Machine-learning estimates, not calculations

Mg(0001) grown on PdTe(10-10) | estimated r2SCAN+rVV10 | ideal work of separation 1.32 J m⁻²
CuAu(001) grown on InSe(0001) (P63/mmc) | estimated r2SCAN+rVV10 (remark: this method failed a lab check: work of separation) | ideal work of separation 1 J m⁻²
rhombohedral MoS2(0001) grown on Li2Se(111) | estimated r2SCAN+rVV10 | ideal work of separation 0.27 J m⁻²
BaHfN2(001) grown on monoclinic HfZrO4(001) [ferroelectric hafnia (100)] | estimated r2SCAN+rVV10 | ideal work of separation 0.85 J m⁻²
HfSi(110) grown on YB12(110) | estimated r2SCAN+rVV10 | ideal work of separation 4.03 J m⁻²
P-62m Pt2Ge(11-21) on C2/m NiPS3(001) | estimated r2SCAN+rVV10 (remark: this method failed a lab check: work of separation) | ideal work of separation 0.67 J m⁻²
Sn(110) grown on NaRhO2(0001) | estimated r2SCAN+rVV10 (remark: this method failed a lab check: work of separation) | ideal work of separation 0.91 J m⁻²
VN(100) grown on SrTe(100) | estimated r2SCAN+rVV10 (remark: this method failed a lab check: work of separation) | ideal work of separation 0.61 J m⁻²
CuS(0001) grown on LaZn5(0001) | estimated r2SCAN+rVV10 | ideal work of separation 2.28 J m⁻²
Nb3B2(110) grown on CaBr2(010) | estimated r2SCAN+rVV10 (remark: this method failed a lab check: work of separation) | ideal work of separation 0.98 J m⁻²
P63/mmc AuSn(10-11) on P42/mnm IrO2(110) | estimated r2SCAN+rVV10 | ideal work of separation 2.28 J m⁻²
Ca3PN(110) grown on Si3Ge(112) [diamond structure (110)] | estimated r2SCAN+rVV10 | ideal work of separation 1.26 J m⁻²
YF3(010) grown on FeSe2(001) | estimated r2SCAN+rVV10 | ideal work of separation 0.35 J m⁻²
Co2AlSi2(01-11) grown on Y2C(0001) | estimated r2SCAN+rVV10 | ideal work of separation 2.78 J m⁻²
YPt3(111) grown on Ca2SnO4(010) | estimated r2SCAN+rVV10 (remark: this method failed a lab check: work of separation) | ideal work of separation 2.12 J m⁻²
PrB6(111) grown on Rb2Te(111) | estimated r2SCAN+rVV10 (remark: this method failed a lab check: work of separation) | ideal work of separation 0.53 J m⁻²